Output of a DFT surrogate for real and hypothetical materials (not first-principles results):

ML-r2SCAN with HSE06 band edges gives N on O's site in Ba2LaSbO6 (Fm-3m) (remark: further charges may be stable) a charge-state transition level (0/1+) referenced to the VBM of 1.44 eV.
ML-HSE06 hybrid DFT predicts that germanium on the zinc site (Ge(Zn)) in CZGeS (Cu2ZnGeS4) (Pmn2_1, #31) (remark: further charges may be stable) has a charge-state transition level (0/1+) referenced to the VBM of 0.49 eV.
ML-r2SCAN with HSE06 band edges gives an yttrium-on-terbium substitution (Y(Tb)) in TbSF (P4/nmm, #129) (remark: further charges may be stable; 4f levels left out) a charge-state transition level (0/1+) referenced to the VBM of 0.01 eV.
ML-r2SCAN+rVV10 with HSE06 band edges gives a phosphorus-on-hafnium substitution (P(Hf)) in Hf2TiS6 (C2/m, #12) (remark: further charges may be stable) a charge-state transition level (0/1+) referenced to the VBM of 0.93 eV.
ML-r2SCAN with HSE06 band edges gives an arsenic-on-selenium substitution (As(Se)) in Ta2Pt3Se8 (Pbam, #55) (remark: further charges may be stable) a charge-state transition level (0/1+) referenced to the VBM of 0.13 eV.
ML-HSE06 hybrid DFT gives selenium on the zinc site (Se(Zn)) in Cd3ZnSe4 (P-43m, #215) (remark: further charges may be stable) a charge-state transition level (0/1+) referenced to the VBM of 0.51 eV.
ML-HSE06 hybrid DFT predicts that arsenic on the aluminum site (As(Al)) in InAl3As4 (P-43m, #215) (remark: further charges may be stable) has a charge-state transition level (0/1+) referenced to the VBM of 1.04 eV.
ML-r2SCAN with HSE06 band edges gives the aluminum vacancy (V(Al)) in MgAl4SiP6 (P-42_1m, #113) (remark: further charges may be stable) a charge-state transition level (0/1+) referenced to the VBM of 0.99 eV.
ML-HSE06 hybrid DFT predicts that Li on Ca's site in Ca4SiN4 (P21/c) (remark: further charges may be stable) has a charge-state transition level (0/1+) referenced to the VBM of 0.21 eV.
ML-HSE06 hybrid DFT gives a lanthanum-on-calcium substitution (La(Ca)) in CaSc2Te4 (Pnma, #62) (remark: further charges may be stable) a charge-state transition level (0/1+) referenced to the VBM of 1.03 eV.
ML-DD-RSH-CAM predicts that a carbon-on-phosphorus substitution (C(P)) in Al2AsP (I-42d, #122) (remark: further charges may be stable) has a charge-state transition level (0/1+) referenced to the VBM of 0.01 eV.
ML-r2SCAN with HSE06 band edges gives Sb on Sn's site in ZnIn2SnP4 (I-42m) (remark: further charges may be stable) a charge-state transition level (0/1+) referenced to the VBM of 1.25 eV.
ML-r2SCAN with HSE06 band edges gives a lanthanum-on-mercury substitution (La(Hg)) in AgHg2GaS4 (I-42m, #121) (remark: further charges may be stable) a charge-state transition level (0/1+) referenced to the VBM of 1.18 eV.
ML-HSE06 hybrid DFT predicts that a fluorine-on-sulfur substitution (F(S)) in Si2Se3S (Cm, #8) (remark: further charges may be stable) has a charge-state transition level (0/1+) referenced to the VBM of 1.06 eV.
ML-HSE06 hybrid DFT gives In on Cd's site in MgCdTeSe (R3m) (remark: further charges may be stable) a charge-state transition level (0/1+) referenced to the VBM of 1.71 eV.
ML-r2SCAN with HSE06 band edges predicts that Cl on O's site in Ba4AgTa3O12 (Im-3m) (remark: further charges may be stable) has a charge-state transition level (0/1+) referenced to the VBM of 2.96 eV.
ML-r2SCAN+rVV10 with HSE06 band edges gives a praseodymium-on-magnesium substitution (Pr(Mg)) in MgCd4S5 (R3m, #160) (remark: further charges may be stable; 4f levels left out) a charge-state transition level (0/1+) referenced to the VBM of 2.38 eV.
ML-HSE06 hybrid DFT gives an arsenic-on-sulfur substitution (As(S)) in AgPS (Pnma, #62) (remark: further charges may be stable) a charge-state transition level (0/1+) referenced to the VBM of 0.09 eV.
ML-r2SCAN with HSE06 band edges gives the radium self-interstitial (Ra(i)) in RaZnAlSbTe2 (P222_1, #17) (remark: further charges may be stable) a charge-state transition level (0/1+) referenced to the VBM of 1.35 eV.
ML-HSE06 hybrid DFT gives Br on Li's site in LiBi3O4Br2 (Amm2) (remark: further charges may be stable) a charge-state transition level (0/1+) referenced to the VBM of 1.43 eV.
ML-r2SCAN with HSE06 band edges gives an oxygen-on-phosphorus substitution (O(P)) in BaP10 (Cmc2_1, #36) (remark: further charges may be stable) a charge-state transition level (0/1+) referenced to the VBM of 0.95 eV.
ML-HSE06 hybrid DFT gives Tm on Ca's site in CaSe (Fm-3m) (remark: further charges may be stable; 4f levels left out) a charge-state transition level (0/1+) referenced to the VBM of 3.00 eV.
ML-r2SCAN+rVV10 with HSE06 band edges predicts that Cl on Te's site in CsAg5Te3 (P42/mnm) (remark: further charges may be stable) has a charge-state transition level (0/1+) referenced to the VBM of 0.50 eV.
ML-HSE06 hybrid DFT gives interstitial H in Ba2GeAs2 (P21/c) (remark: further charges may be stable) a charge-state transition level (0/1+) referenced to the VBM of 0.42 eV.